Estimates, from a fitted model

# ML-estimated volume per atom V₀ [Å³]; ML-estimated Debye temperature [kelvin]
Ga3As2AgO2 = 17.24, 274
KGa(CN)4 = 21.4, 160
Nd3In2Ir = 25.9, 200
TlH7C4O6 = 10.47, 248
KBAsO4F = 13.49, 378
Cr2.55B0.45Se4 = 19.46, 259
Hf2CoSi2Os5 = 14.40, 335
Na2Gd2MgGe4O12F2 = 13.03, 405
CdSc2O4 = 12.75, 486
P21/c GdK5Cu4SN2O7 = 17.51, 276
Sr6Nb3B3SeO20 = 13.35, 416
Sr2OsCrCl6 = 24.9, 203
AuIn4Cl4 = 28.2, 137
Fe2LuCu3O6 = 12.39, 359
Ba2Y(CoO2)4 = 13.95, 354
Rb4NCl = 35.2, 139